Surrogate-model predictions for possibly hypothetical materials (not calculations).

| formula | space group | functional | width of hyperbolic range [eV] |
|---|---|---|---|
| Zr5Sc4Ir | P4/m | ML-r2SCAN | 0.000 |
| VSi2Ge | I-4m2 | ML-r2SCAN | 0.000 |
| Zr3PtCd2 | P-3m1 | ML-r2SCAN | 0.000 |
| CaAu3Te | No. 59 | ML-r2SCAN | 0.229 |
| Hf4Sc2Cu3As12Rh18 | No. 7 | ML-r2SCAN | 0.000 |
| SnGe2Os3 | Pmmn | ML-r2SCAN | 0.001 |
| La3Mg3IrPd2 | P-62m | ML-r2SCAN | 0.000 |
| Gd2Al3Ge4 | No. 64 | ML-r2SCAN | 0.000 |
| Cs2Ag3Ge4Rh3 | No. 48 | ML-r2SCAN | 0.000 |
| Ba2AlGa5SbAu9 | No. 123 | ML-r2SCAN | 0.000 |
| GaRhSi | No. 129 | ML-r2SCAN | 0.000 |
| Sn6RuPd2 | P-62m | ML-r2SCAN | 0.000 |
| GeAs2Pd4Pt2 | No. 63 | ML-r2SCAN | 0.000 |
| Sr2Ga4Zn3Bi | P-4m2 | ML-r2SCAN | 0.000 |
| SrAu8Ag4 | No. 139 | ML-r2SCAN | 0.000 |
| Ba3Rh4Ga2 | No. 12 | ML-r2SCAN | 0.000 |